# Surrogate-model predictions for real and hypothetical materials

When ruthenium replacing tantalum in Sr2GaTaO6 in I4/m, #87 is calculated with ML-HSE06 (remark: further charges may be stable), the (1+/0) thermodynamic transition level above the valence band edge is 1.16 eV. We ran ML-DD-RSH-CAM on O vacancy in CsNa2BO3 in Pmmn (remark: further charges may be stable) and found that its (1+/0) thermodynamic transition level above the valence band edge is 4.77 eV. We ran ML-HSE06 on Mg on Cu's site in NdCuS2 in P21/c (remark: further charges may be stable; 4f levels left out) and found that its (1+/0) thermodynamic transition level above the valence band edge is 2.10 eV. We ran ML-r2SCAN+rVV10 with HSE06 band edges on strontium replacing silver in CsAgPSe3 in P21/c, #14 (remark: further charges may be stable) and found that its (1+/0) thermodynamic transition level above the valence band edge is 1.80 eV. We ran ML-r2SCAN with HSE06 band edges on a vanadium-on-indium antisite in InVO4 in I41/a, #88 (remark: further charges may be stable) and found that its (1+/0) thermodynamic transition level above the valence band edge is 2.20 eV. We ran ML-r2SCAN with HSE06 band edges on fluorine replacing oxygen in CdZnO2 in Pnma, #62 (remark: further charges may be stable) and found that its (1+/0) thermodynamic transition level above the valence band edge is 1.61 eV. We ran ML-HSE06 on Nd on Sr's site in ZnSr2S3 in Imm2 (remark: further charges may be stable; 4f levels left out) and found that its (1+/0) thermodynamic transition level above the valence band edge is 2.98 eV. We ran ML-r2SCAN+rVV10 with HSE06 band edges on barium replacing potassium in K2AuP in Cmcm, #63 (remark: further charges may be stable) and found that its (1+/0) thermodynamic transition level above the valence band edge is 1.45 eV. When silicon replacing aluminum in zincblende AlN is calculated with ML-r2SCAN with HSE06 band edges (remark: further charges may be stable), the (1+/0) thermodynamic transition level above the valence band edge is 4.45 eV. When fluorine replacing tellurium in BaCaTe4 in P4/nbm, #125 is calculated with ML-HSE06 (remark: further charges may be stable), the (1+/0) thermodynamic transition level above the valence band edge is 0.01 eV. We ran ML-HSE06 on a barium interstitial in cotunnite-type BaH2 (remark: further charges may be stable) and found that its (1+/0) thermodynamic transition level above the valence band edge is 3.14 eV. We ran ML-HSE06 on a carbon-on-aluminum antisite in Al14CuSi3C14 in P-3m1, #164 (remark: further charges may be stable) and found that its (1+/0) thermodynamic transition level above the valence band edge is 1.05 eV. When selenium replacing arsenic in Sr3Si2As4 in C2/c, #15 is calculated with ML-DD-RSH-CAM (remark: further charges may be stable), the (1+/0) thermodynamic transition level above the valence band edge is 1.57 eV. We ran ML-PBE0 on titanium replacing aluminum in Al2O3 in R-3c, #167 (remark: further charges may be stable) and found that its (1+/0) thermodynamic transition level above the valence band edge is 4.40 eV. We ran ML-HSE06 on a missing oxygen atom in Sr4LaNb2BiO12 in R3, #146 (remark: further charges may be stable) and found that its (1+/0) thermodynamic transition level above the valence band edge is 2.98 eV. When silicon replacing boron in BAs in F-43m, #216 is calculated with ML-r2SCAN with HSE06 band edges (remark: further charges may be stable), the (1+/0) thermodynamic transition level above the valence band edge is 1.79 eV. We ran ML-DD-RSH-CAM on sulfur replacing phosphorus in AlSiP in P3m1, #156 (remark: further charges may be stable) and found that its (1+/0) thermodynamic transition level above the valence band edge is 1.70 eV. We ran ML-DD-RSH-CAM on a missing phosphorus atom in chalcopyrite BeSiP2 (remark: further charges may be stable) and found that its (1+/0) thermodynamic transition level above the valence band edge is 1.12 eV. When aluminum replacing germanium in Ag16Be7NiGe8S32 in C2, #5 is calculated with ML-DD-RSH-CAM (remark: further charges may be stable), the (1+/0) thermodynamic transition level above the valence band edge is 0.21 eV. When silicon replacing aluminum in hexagonal tungsten bronze-type AlF3 is calculated with ML-r2SCAN with HSE06 band edges (remark: further charges may be stable), the (1+/0) thermodynamic transition level above the valence band edge is 7.92 eV. When Co on Ti's site in Ba2TiO4 in P21/c is calculated with ML-HSE06 (remark: further charges may be stable), the (1+/0) thermodynamic transition level above the valence band edge is 1.09 eV. We ran ML-r2SCAN with HSE06 band edges on chlorine replacing oxygen in La5O2NS4 in C2/m, #12 (remark: further charges may be stable) and found that its (1+/0) thermodynamic transition level above the valence band edge is 2.16 eV. We ran ML-DD-RSH-CAM on silicon replacing aluminum in CdAlSbTe in R3m, #160 (remark: further charges may be stable) and found that its (1+/0) thermodynamic transition level above the valence band edge is 1.72 eV. We ran ML-HSE06 on sulfur replacing fluorine in BiB2O4F in P32, #145 (remark: further charges may be stable) and found that its (1+/0) thermodynamic transition level above the valence band edge is 1.96 eV. We ran ML-r2SCAN with HSE06 band edges on chromium replacing selenium in RhPSe in P213, #198 (remark: further charges may be stable) and found that its (1+/0) thermodynamic transition level above the valence band edge is 0.42 eV. We ran ML-r2SCAN with HSE06 band edges on sulfur replacing oxygen in Ba3SrO4 in Cmmm, #65 (remark: further charges may be stable) and found that its (1+/0) thermodynamic transition level above the valence band edge is 0.48 eV. When samarium replacing strontium in scheelite-type SrZnF4 is calculated with ML-HSE06 (remark: further charges may be stable; 4f levels left out), the (1+/0) thermodynamic transition level above the valence band edge is 6.91 eV. We ran ML-HSE06 on an arsenic interstitial in InAs in F-43m, #216 (remark: further charges may be stable) and found that its (1+/0) thermodynamic transition level above the valence band edge is 0.41 eV. When C vacancy in CH5N5O6PbS in P-1 is calculated with ML-DD-RSH-CAM (remark: further charges may be stable), the (1+/0) thermodynamic transition level above the valence band edge is 1.81 eV. We ran ML-DD-RSH-CAM on a missing sulfur atom in CaMg2S3 in P-3m1, #164 (remark: further charges may be stable) and found that its (1+/0) thermodynamic transition level above the valence band edge is 3.10 eV. We ran ML-HSE06 on a missing oxygen atom in SbBO4 in I41/amd, #141 (remark: further charges may be stable) and found that its (1+/0) thermodynamic transition level above the valence band edge is 2.32 eV. We ran ML-HSE06 on fluorine replacing oxygen in BaSr2O3 in P-3m1, #164 (remark: further charges may be stable) and found that its (1+/0) thermodynamic transition level above the valence band edge is 4.15 eV.